Estimates, from a fitted model

# ML-estimated refractive index; ML-estimated energy gap [eV]; ML-estimated thermal conductivity κ [W/(m K)]; ML-estimated enthalpy of formation ΔH_f [eV/atom]
Sn2AgNa4F13 is 1.38 4.99 1.25 -2.69
AlGaB2S6 is 2.30 3.24 2.63 -0.84
Ru2K3Br9 is 1.93 1.58 0.67 -1.14
Si0.043Ge0.957S2 is 2.29 3.45 3.70 -0.46
TmErS3 is 2.58 2.45 1.53 -2.32
Ag3TaSm6S13 is 2.82 1.95 0.83 -1.74
Cs0.95Rb0.05F is 1.48 9.70 0.72 -2.87
ZnLiCl3 is 1.67 6.32 1.20 -1.69
Rh2Sr10O11 is 2.07 1.90 2.07 -2.68
Zn0.97Mg0.014Fe0.01Ca0.006C0.85N0.15O3 is 1.78 3.97 2.79 -1.57
P212121 Ba2Na2Se3O12 is 1.64 4.73 1.37 -1.80
KI0.25Cl0.75 is 1.55 7.08 2.85 -2.11
Pna2_1 TiCsPO5 is 1.87 3.33 1.93 -2.86
Ba3MgSi5O14 is 1.65 6.83 1.87 -3.32
ScCs3F6 is 1.46 9.24 0.87 -3.56
Mg0.46Co0.46Ga2O4 is 1.92 3.47 5.1 -2.26
I4/mmm Mg3Cu2(BrO2)2 is 2.06 1.88 4.63 -1.91
K2HfBr6 is 1.79 3.90 0.67 -1.89
VRb3K3PS8 is 1.96 2.03 0.68 -1.24
CuZn2N2 is 2.97 1.29 9.6 0.04
Fe2KCl7 is 1.86 2.44 1.47 -1.31
Se2H8BaCl6 is 1.67 5.23 0.86 -0.90
Sr2H8S3N2O12 is 1.58 6.85 0.92 -1.53
AsH9C2N4O4 is 1.55 5.51 1.36 -0.65